Surrogate-model predictions

Within surrogate r2SCAN+rVV10, bcc Nb (111)/hexagonal BaAgSb (0001) (remark: this method failed a lab check: work of separation) is found to have a work of separation (WoS) of 1.54 J m-2.
CuPd (110) deposited on ZrSi<sub>2</sub> (001) (C49 type) was studied in surrogate r2SCAN+rVV10 (remark: this method has passed no lab check, and failed one on pairs that react), where its interfacial cleavage energy equals 3.51 J m-2.
cubic V<sub>3</sub>Si (100)/rock-salt MgO (100) was studied in surrogate r2SCAN+rVV10 (remark: this method failed a lab check: work of separation), where its work of separation (WoS) equals 1.2 J m-2.
Within surrogate r2SCAN+rVV10, Pm-3m RuAl(110) on P-6m2 WC(10-10) is found to have a work of separation (WoS) of 5.1 J m-2.
tetragonal TaO<sub>2</sub> (110)/hexagonal WC (10-11) was studied in surrogate r2SCAN+rVV10, where its work of separation (WoS) equals 2.42 J m-2.
Within surrogate r2SCAN+rVV10, cubic SrTl (110)/hexagonal Ti<sub>2</sub>AlC (0001) is found to have a work of separation (WoS) of 2.31 J m-2.
Within surrogate r2SCAN+rVV10, tetragonal Ti<sub>3</sub>Ge (110)/tetragonal Ti<sub>5</sub>Te<sub>4</sub> (100) is found to have a work of separation (WoS) of 1.39 J m-2.
Within surrogate r2SCAN+rVV10, hexagonal NbSe<sub>2</sub> (0001)/CrB-type NiB (110) is found to have a work of separation (WoS) of 1.55 J m-2.
cubic NiMnSb (111)/hexagonal Hf<sub>5</sub>Ge<sub>3</sub> (0001) was studied in surrogate r2SCAN+rVV10, where its work of separation (WoS) equals 3.27 J m-2.
Within surrogate r2SCAN+rVV10, Rh (001) deposited on SiO<sub>2</sub> (111) (α-cristobalite structure) (remark: this method failed a lab check: a work of adhesion's change between two substrates) is found to have an interfacial cleavage energy of 1.03 J m-2.
Within surrogate r2SCAN+rVV10, Pnnm InS(010) on P-4m2 InGaP2(100) [zincblende (110)] is found to have a work of separation (WoS) of 1.21 J m-2.
Within surrogate r2SCAN+rVV10, antiperovskite Ti<sub>3</sub>AlN (110)/hexagonal TiB<sub>2</sub> (10-11) is found to have a work of separation (WoS) of 4.55 J m-2.